formula	functional	interfacial energy per unit area (γ_int) [J/m²]
film of RhTe on AlGaSb2 (110)	ML-r²SCAN	-0.01
film of MgAu on Ge (111)	ML-r²SCAN	0.69